Machine-learning estimates for possibly hypothetical materials (not calculations).

When amorphous SiO2/HfO2 with a mixed-oxide dipole layer (75% La, 25% Ca) is calculated with ML-r2SCAN meta-GGA (remark: a learned potential made the glass; this method failed a lab check; the HfO2 is largely crystalline), the threshold voltage shift is -0.74 V.
When an amorphous SiO2/HfO2 stack with a layer of gallium oxide is calculated with ML-r2SCAN meta-GGA (remark: a learned potential made the glass; this method failed a lab check; the HfO2 is largely crystalline), the threshold voltage shift is 0.13 V.